formula & space group & case & functional & remark & result \\
\hline
ZnRhNiGe & I4̄m2 & - & ML-r2SCAN meta-GGA & - & imaginary part of the interband dielectric function at 1.5 eV 14.8 \\
SiS₂ (silicon disulfide) & I4̄2d & interstitial H atom, at the chemical potential limit most favorable to the defect & ML-r²SCAN with HSE06 band edges & further charges may be stable & formation energy (charge -1, Fermi level at VBM) 4.45 eV \\
PbF₂(111) on ZnTe(110) & - & - & ML-r²SCAN+rVV10 with HSE06 band edges & - & CBM of PbF₂ relative to ZnTe 0.48 eV \\
NH₄SnSO₄F & P2₁/c & - & ML-r²SCAN+rVV10 shifted to the HSE06 gap & - & birefringence in the long-wavelength limit 0.039 \\